Surrogate-model predictions

Q: What does surrogate r2SCAN+rVV10 give for CsAgO(110) grown on YVO4(100)?
A: The work of separation is 0.44 J/m².

Q: What does surrogate r2SCAN+rVV10 give for Ni(100) grown on Zr2InN(10-10)?
A: The work of separation is 2.64 J/m².

Task: estimate the surrogate r2SCAN+rVV10 result for CaBr2(110) grown on hexagonal MoTe2(0001).
Answer: work of separation 0.21 J/m²

Task: estimate the surrogate r2SCAN+rVV10 result for the Ti-ended Ti2GaC(0001)/Ag(111) interface (remark: this method has passed no lab check, and failed one on pairs that react).
Answer: work of separation 3.32 J/m²